Formula	Symmetry	Case	Method	Remark	Charge-state transition level (0/-) referenced to the VBM [eV]
CaP2SrZn	Cmc2_1, No. 36	C_P	ML-HSE	further charges may be stable	0.23
As4Se7Sn	P-3m1, No. 164	V_Sn	ML-DD-RSH-CAM	further charges may be stable	0.02
MgSe8Zn7	F-43m, No. 216	Se_Zn	ML-r2SCAN with HSE06 band edges	further charges may be stable	1.92
SiAs4Se8	F-43m	Cr on Si's site	ML-r2SCAN+rVV10 with HSE06 band edges	further charges may be stable	0.45